Estimates, from a fitted model

compound | ML-estimated energy gap [electron-volts]
Al0.97Fe1.03O3 | 2.3
Mn2CoO4 | 1.8
RbTa3Mn2O12 | 2.3
triclinic RbNSeO3F4 (No. 1) | 4.4
TmGaO3 | 4.9
Ge0.99Gd0.01O2 | 4.8
Sr3AlN3 | 1.7
K2RbB6ClO10 | 6.7
Li2TiSO6 | 3.8
Al2HgO4 | 3.6
Ba0.3Ca0.7Ta4O11 | 4.4
Al1.11Ga0.89N2 | 4.7
Hf0.27Ti0.73Se2 | 0.12
SiTe1.6Se0.4 | 1.5
MnMgTe2 | 2.4
KNdZnS3 | 3.1
Li13Ta4N10Br3 | 3.0
Er0.95Pr0.05PSe4 | 1.9
GdCd3P3 | 1.0
orthorhombic CsAl2AgS4 (No. 63) | 3.3
Br2InSe5 | 1.9
Ca2FeNb0.75Ru0.25O6 | 1.7
Sb2Se2.71S0.29 | 1.2
Sr3V2(SeO4)4 | 2.7
K0.25Li0.75GdCl4 | 5.8
Ca9Mg2Be4In3As13 | 1.3
AsPPd0.4Ir0.6 | 0.67
BaHf0.8Zr0.2O3 | 5.0
Al3SiAgSe7 | 2.9
KTbP2O7 | 6.9
Cs2NiGeSe4 | 1.2
Pd0.8Pt0.2Se2 | 0.57